Estimates, from a fitted model

Columns: ML-estimated band-gap energy [eV]; ML-estimated thermal conductivity [W/(m K)]
Pb0.9Cd0.1Te, 0.35 1.2
TeF6, 6.89 1.9
Cd3Te2BrCl, 2.41 0.56
Ag6ClO5P, 2.19 0.73
RbZrCu0.8Ag0.2S3, 1.43 0.9
Cs2Sn0.9In0.1I5.93 (Fm-3m), 1.22 0.40
Bi2GdSe4Cl, 0.92 0.61
Ca2Sb2S3O2, 2.20 1.5